Machine-learning estimates, not calculations

estimated r2SCAN+rVV10 predicts that Pnnm iron diarsenide (010) deposited on F-43m aluminum arsenide (110) has a work of separation of 0.82 J/m².
estimated r2SCAN+rVV10 gives I4/mcm cesium azide (110) deposited on I-42d CuBSe$_2$(103) a work of separation of 0.22 J/m².
estimated r2SCAN+rVV10 predicts that Fm-3m hafnium nitride (100) deposited on P4/mmm titanium aluminide (110) has a work of separation of 2.19 J/m².
estimated r2SCAN+rVV10 gives Fm-3m cobalt disilicide (111) deposited on P-3m1 BaMg$_2$Sb$_2$(0001) (remark: this method failed a lab check: work of separation) a work of separation of 1.17 J/m².
estimated r2SCAN+rVV10 gives the interface between ruthenium aluminide (110) and lithium aluminate (100) (remark: this method failed a lab check: a work of adhesion's change between two substrates) a work of separation of 0.63 J/m².
estimated r2SCAN+rVV10 predicts that the interface between antimony(0001) and hafnium nitride (001) (remark: this method has passed no lab check, and failed one on pairs that react) has a work of separation of 1.24 J/m².
estimated r2SCAN+rVV10 gives Pm-3m Ti3InN(100) on P63/mmc Li3P(0001) (remark: this method failed a lab check: work of separation) a work of separation of 1.29 J/m².
estimated r2SCAN+rVV10 predicts that Fm-3m rubidium hydride (110) deposited on Pnnm calcium chloride (110) has a work of separation of 0.55 J/m².
estimated r2SCAN+rVV10 predicts that I4$_1$/amd yttrium disilicide (101) deposited on Cmce cobalt digermanide (111) has a work of separation of 2.17 J/m².
estimated r2SCAN+rVV10 gives the interface between lead(111) and palladium silicide (11−21) (remark: this method has passed no lab check, and failed one on pairs that react) a work of separation of 1.57 J/m².
estimated r2SCAN+rVV10 predicts that F-43m CdTe(110) on P212121 GeF2(011) has a work of separation of 0.21 J/m².
estimated r2SCAN+rVV10 gives P4$_2$/mnm ruthenium dioxide (110) deposited on R-3m thallium antimony telluride (11-20) (remark: this method failed a lab check: work of separation) a work of separation of 0.88 J/m².
estimated r2SCAN+rVV10 predicts that Fm-3m rhodium(110) deposited on Fm-3m scandium monosulfide (100) has a work of separation of 2.9 J/m².
estimated r2SCAN+rVV10 gives P-6m2 WC(10-11) on Cmcm NaAlF4(010) (remark: this method failed a lab check: work of separation) a work of separation of 0.52 J/m².
estimated r2SCAN+rVV10 gives Fm-3m silver(111) deposited on Pnma strontium zirconate (010) (remark: this method failed a lab check: work of separation) a work of separation of 0.89 J/m².
estimated r2SCAN+rVV10 gives P63/mmc Zr2InN(0001) on P4/nmm BiOBr(001) (remark: this method failed a lab check: work of separation) a work of separation of 1.12 J/m².
estimated r2SCAN+rVV10 predicts that I4/mcm rubidium azide (100) deposited on F-43m YNiSb(110) has a work of separation of 1.07 J/m².
estimated r2SCAN+rVV10 predicts that P4/nmm Ta$_2$Se(001) deposited on Pm-3m TaIr$_3$(100) has a work of separation of 1.74 J/m².
estimated r2SCAN+rVV10 predicts that F-43m aluminum arsenide (110) deposited on Pm-3m RbHgF$_3$(110) has a work of separation of 2.04 J/m².
estimated r2SCAN+rVV10 gives Pm-3m TiTc(110) deposited on P6$_3$/mmc Ti$_2$InN(0001) a work of separation of 4.89 J/m².
estimated r2SCAN+rVV10 gives Pbcn dimolybdenum carbide (101) deposited on Im-3m sodium(110) a work of separation of 1.45 J/m².
estimated r2SCAN+rVV10 predicts that P6$_3$/mcm Zr$_5$Al$_3$C(0001) deposited on R-3m KHoS$_2$(0001) (remark: this method failed a lab check: work of separation) has a work of separation of 1.17 J/m².
estimated r2SCAN+rVV10 predicts that Pmn2$_1$ copper zinc silicon sulfide (010) deposited on Pmn2$_1$ AgCu$_2$PS$_4$(010) has a work of separation of 0.77 J/m².
estimated r2SCAN+rVV10 gives the interface between zirconium(0001) and potassium magnesium fluoride (110) (remark: this method failed a lab check: a work of adhesion's change between two substrates) a work of separation of 0.96 J/m².